At the ML-PBEsol level, the (0001) Ti₄VAl₂CN₂ surface in R3m, rhombohedral shows a work function φ of 4.58 eV.
According to ML-r²SCAN, the (114) YZrGe surface in I4/mmm, tetragonal has a work function φ of 3.45 eV.
According to ML-r²SCAN, the (0001) MgIn₂Ge₂Sb₂ surface in R3̄m, rhombohedral has a work function φ of 3.66 eV.
According to ML-r²SCAN, the (0001) surface of Ti4Cd2Os3N9 in P-3m1 has a work function φ of 4.34 eV.